Neural-network predictions for real and hypothetical materials (not first-principles results)

When Hf2Ga2O7 (P-1) is calculated with ML-HSE, the electronic permittivity is 3.86.
We ran ML-HSE06, on the structure from r2SCAN+U on Sn3(AlO3)2 (Pnnm) and found that its electronic permittivity is 4.43.
When BTeF (R3m) is calculated with ML-HSE, the electronic permittivity is 5.47.
When ZnYPS (R-3m) is calculated with ML-r2SCAN and r2SCAN+rVV10, the electronic permittivity is 8.02.
When AlKGeO4 (I-42m) is calculated with ML-HSE, the electronic permittivity is 2.44.
When Rh8CoZn3O16 (P-4m2) is calculated with ML-r2SCAN+U and HSE06, the electronic permittivity is 5.87.
We ran ML-HSE on RuZrSe (F-43m) and found that its electronic permittivity is 15.0.
We ran ML-HSE on mercury pyroantimonate (Fd-3m) and found that its electronic permittivity is 4.54.
When In2MnMgO6 (P21/c) is calculated with ML-HSE06, on the structure from r2SCAN+U, the electronic permittivity in HSE06 is 4.92.
When dirubidium trimolybdate (C2/c) is calculated with ML-r²SCAN, the electronic permittivity is 3.01.
When SnMg2Sb3Br3O6 (P-1) is calculated with ML-HSE, the electronic permittivity is 4.36.
We ran ML-r²SCAN on Sr3BS4F (I4/mcm) and found that its electronic permittivity is 4.30.
When Ta3GaN6 (Fdd2) is calculated with ML-HSE, the electronic permittivity is 9.0.
We ran ML-HSE on HgZnMn2Se4 (P-1) and found that its electronic permittivity is 6.57.
When K6Na10Zn9Si5As18 (C222) is calculated with ML-r2SCAN and HSE06, the electronic permittivity is 7.81.
We ran ML-HSE on Fe3VB2P2O13 (P-1) and found that its electronic permittivity is 3.24.
When Sr11Ba11As8Se10 (P4/nbm) is calculated with ML-r²SCAN, the electronic permittivity by r2SCAN is 6.26.
When Cs2CoSe2O6 (C2/m) is calculated with ML-r2SCAN+U and HSE06, the electronic permittivity is 3.08.
We ran ML-HSE on PtP4F12 (I-43m) and found that its electronic permittivity is 2.17.
When Se2F4 (P21/c) is calculated with ML-r²SCAN, the electronic permittivity by r2SCAN is 3.21.
We ran ML-r2SCAN+rVV10 and HSE06 on Ga2InGe3As3Se2S (R3m) and found that its electronic permittivity is 9.5.
We ran ML-r²SCAN on HfCu2AgLiTe2Se2 (Cmm2) and found that its electronic permittivity by r2SCAN is 6.53.
When Sc3YC2S2 (P3m1) is calculated with ML-r2SCAN and r2SCAN+rVV10, the electronic permittivity is 12.4.
We ran ML-r²SCAN on ZnTi2O10As2 (Cc) and found that its electronic permittivity is 4.09.
When CoSb2O4 (P42/mbc) is calculated with ML-HSE, the electronic permittivity is 4.35.
When GaScMnYO6 (P3m1) is calculated with ML-HSE06, on the structure from r2SCAN, the electronic permittivity in HSE06 is 4.32.
When Sm2CdSe4 (Fd-3m) is calculated with ML-r²SCAN, the electronic permittivity by r2SCAN is 6.64.
We ran ML-r²SCAN on K2Bi2As2O (P-1) and found that its electronic permittivity by r2SCAN is 9.1.
When Be6BCl3F12 (R3m) is calculated with ML-r²SCAN, the electronic permittivity by r2SCAN is 1.97.
When Zr2Y2O5S2 (I4/mmm) is calculated with ML-r²SCAN, the electronic permittivity by r2SCAN is 4.96.
We ran ML-HSE on Rb2Y2Te6O16 (P-1) and found that its electronic permittivity is 3.42.
We ran ML-r²SCAN on Cu2CaSe2 (P-3m1) and found that its electronic permittivity by r2SCAN is 8.1.